Estimated by a model fitted to DFT

[ML-HSE06] alpha-quartz GeO2 (P3121), nearest-neighbour configuration of one Si atom in place of a host Ge atom and Te on the O sublattice (remark: shallow levels aren't counted): +2/+1 ionization level above the VBM = 1.34 eV
[estimated HSE06] silicon, complex of carbon on the silicon site and a Be_i interstitial (remark: shallow levels aren't counted): E(+2/+1) − E_VBM = 0.14 eV
[surrogate HSE06] bromellite (BeO), interstitial hydrogen beside substitutional potassium on the beryllium sublattice (remark: shallow levels aren't counted): +1/0 ionization level above the VBM = 1.13 eV
[ML-estimated HSE06] monoclinic HfO2, nearest-neighbor pair of Nb in place of one Hf atom and substitutional Fe on the Hf sublattice (remark: shallow levels aren't counted): E(-2/-3) − E_VBM = 4.99 eV
[ML-HSE06] wurtzite ZnO, Ag on Zn's site next to Cu on Zn's site (remark: shallow levels aren't counted): transition level above valence band (0/-1) = 1.21 eV
[ML-estimated HSE06] 2H-AlN, complex of a P atom occupying an Al site and Y in place of one Al atom (remark: shallow levels aren't counted): transition level for +2/0 relative to the VBM = 3.79 eV
[surrogate HSE06] bulk 2H-WS2, As on W's site next to Zr on W's site (remark: shallow levels aren't counted): ε(-2/-3) referenced to the valence band edge = 1.21 eV
[ML-estimated HSE06] monoclinic ZrO2, one O atom in an interstitial position with Mg on the Zr sublattice as its nearest neighbour (remark: shallow levels aren't counted): +1/0 charge-state transition energy above the VBM = 1 eV
[surrogate HSE06] crystalline InGaZnO4, with Ga and Zn ordered in rows, Zr on the Ga site next to a Zn vacancy (remark: shallow levels aren't counted): transition level above valence band (+1/0) = 0.82 eV
[estimated HSE06] 4H-SiC, Pt on C's site next to interstitial Fe (remark: shallow levels aren't counted): ε(+1/0) − E_V = 1.75 eV
[surrogate HSE06] zinc-blende SiGe (F-43m), Pd at a site normally held by Ge next to H at an interstitial site, an ordered alloy (remark: shallow levels aren't counted): -1/-2 thermodynamic level (from VBM) = 1.08 eV
[ML-estimated HSE06] Hf0.5Zr0.5O2 in hafnia's polar orthorhombic form, with Hf and Zr in alternate (001) planes, In_Zr-V_Hf complex (remark: shallow levels aren't counted): transition level above valence band (-3/-5) = 2.16 eV
[ML-estimated HSE06] corundum (Al2O3), N_O substitutional defect next to one Ga atom in place of a host Al atom (remark: shallow levels aren't counted): location of ε(+4/+3) above the valence band edge = 0.11 eV
[surrogate HSE06] bixbyite In2O3, single H interstitial with the S_O substitutional defect as its nearest neighbour (remark: shallow levels aren't counted): transition level above valence band (+3/+1) = 1.24 eV
[estimated HSE06] rutile TiO2 (P42/mnm), Mg substituting for Ti next to interstitial Cr (remark: shallow levels aren't counted): position of the +1/0 level above the VBM = 1.83 eV
[ML-estimated HSE06] cubic BAs (F-43m), Ga_B substitutional defect with the W-on-B substitution as its nearest neighbour (remark: shallow levels aren't counted): transition level above valence band (+3/+2) = 0.25 eV
[ML-predicted HSE06] cubic diamond (C), Sn_C-Cu_i pair (remark: shallow levels aren't counted): transition level above valence band (0/-1) = 4.07 eV
[ML-HSE06] wurtzite GaN, nearest-neighbor pair of an extra, interstitial Ga atom and a Hf_Ga substitution (remark: shallow levels aren't counted): transition level above valence band (+2/0) = 2.83 eV
[ML-HSE06] Si2N2O (Cmc21), nearest-neighbor pair of interstitial potassium and substitutional oxygen on the nitrogen sublattice (remark: shallow levels aren't counted): transition level above valence band (+2/0) = 3.15 eV
[estimated HSE06] alpha-quartz SiO2 (P3221), Cu on Si's site next to Ga on Si's site (remark: shallow levels aren't counted): ε(-2/-3) above the valence band maximum = 4.53 eV
[surrogate HSE06] rock-salt MgO, nearest-neighbour configuration of the Ti_Mg substitutional defect and Sn on the Mg sublattice (remark: shallow levels aren't counted): +1/0 level, VBM-referenced = 4.97 eV
[surrogate HSE06] beta-Si3N4, nearest-neighbor pair of substitutional C on the Si sublattice and an As_N substitution (remark: shallow levels aren't counted): thermodynamic +2/+1 level above the valence band = 1.1 eV
[ML-predicted HSE06] fluorite CaF2, N at an interstitial site adjacent to substitutional B on the Ca site (remark: shallow levels aren't counted): location of ε(0/-2) above the valence band edge = 8.03 eV
[estimated HSE06] tetragonal SrTiO3, tungsten on the titanium site beside phosphorus in place of one strontium atom (remark: shallow levels aren't counted): +3/+1 thermodynamic level (from VBM) = 2.95 eV